Within ML-r2SCAN+rVV10, orthorhombic Mg6ZrZn9S16 in #38 (remark: without LO-TO splitting) is found to have a highest zone-center phonon of 399 cm-1.
The (012) facet of orthorhombic CaYAgSe2S in #62 was studied in ML-r2SCAN, where its surface energy equals 0.60 J/m2.
Within ML-r2SCAN, Ti3NbGe2 in Pnnm is found to have a mean linear thermal expansion at 300 K of 8.3 ppm/K.
Within ML-HSE06, a Ca antisite on the Rb site (Ca_Rb) in hexagonal rubidium calcium bromide (RbCaBr3) in #194 (remark: further charges may be stable) is found to have a transition level above valence band (0/-1) of 5.25 eV.
tetragonal YFe11Si in #140 was studied in ML-r2SCAN, quasi-harmonic to first order, where its mean linear thermal expansion at 300 K by r2SCAN equals 11.3 10⁻⁶/K.
Within ML-r2SCAN+rVV10, glassy Zr0.82Y0.12Al0.06Ox (remark: a learned potential made the glass) is found to have a formation energy of -3.67 eV/atom.
Within ML-r2SCAN, Al on Ga2AsSb(001) is found to have an interface energy of 0.71 J/m².
Within ML-r2SCAN, As and V on each other's sites in Ag2VO2(AsO4) in P-1 (charge: 0) is found to have an energy to exchange two nearby atoms of 0.98 eV.